Estimates, from a fitted model

Table. ML-estimated band gap [electronvolts].
Ag2TiSeO6 = 2.53
Rb1.8Li0.2Hg2PdBr8 (space group No. 12) = 2.19
Rb2GeAs2Se6 = 1.65
Si4Se9 (space group Pca21) = 2.13
Cs0.1Li0.9Br = 7.16
K0.11H0.15Mn0.5Fe0.5O2.05 = 1.30
V4Ta4Mg3Cl2O30 = 2.93
CePd3N4 = 0.64